A fitted model's guesses for real and hypothetical materials

With ML-r2SCAN+rVV10, we obtain for CdGa2Se2S2 in R-3m (T/K = 300) a 90% quantile of the κL-weighted phonon frequency distribution of 91 cm⁻¹.
Calculations on Rb3GaS3 in P21/c (T/K = 300) with ML-r²SCAN yield a 90% quantile of the κL-weighted phonon frequency distribution of 97 cm⁻¹.
With ML-r2SCAN+U+rVV10, we obtain for NaTiP2O7 in P21/c (T/K = 300) a 90% quantile of the κL-weighted phonon frequency distribution of 270 cm⁻¹.
Calculations on AuIrF6 in P1 (T/K = 300) with ML-r2SCAN+U yield a 90% quantile of the κL-weighted phonon frequency distribution of 111 cm⁻¹.
Calculations on Sr(BaO)2(PO4)2 in Fdd2 (T/K = 300) with ML-r2SCAN+U yield a 90% quantile of the κL-weighted phonon frequency distribution of 116 cm⁻¹.
Calculations on Lu2TiO5 in Cmcm (T/K = 300) with ML-r²SCAN yield a 90% quantile of the κL-weighted phonon frequency distribution of 181 cm⁻¹.
With ML-r²SCAN, we obtain for Ho4Bi2O9 in P1 (T/K = 300) a 90% quantile of the κL-weighted phonon frequency distribution of 120 cm⁻¹.
Calculations on PdSiS3 in C2/m (T/K = 300) with ML-r2SCAN+rVV10 yield a 90% quantile of the κL-weighted phonon frequency distribution of 179 cm⁻¹.